Surrogate-model predictions

Crystal  Case  Method  Migration enthalpy [eV]
SiC  +2 state of C-site Co with an adjacent C vacancy, 3C  ML-predicted r2SCAN  5.15